| Compound | Symmetry | Theory | Result |
|---|---|---|---|
| cubic Y3Ir3O11 | Pn-3 | ML-r²SCAN | maximum on-site magnetic moment 0.5 μ_B |
| orthorhombic Mg2ZnGa5 | Pbam | ML-r²SCAN | maximum plasma frequency 8.9 eV |
| orthorhombic Ca6RhNi5 | Cmmm | ML-r²SCAN | interband contribution to ε2 at 0.75 eV 58 |
| cubic LaRhF6 | Fm-3m | ML-r²SCAN shifted to the HSE06 gap | direct-transition absorption onset at α = 10 × 10⁴ cm⁻¹ 6.4 eV |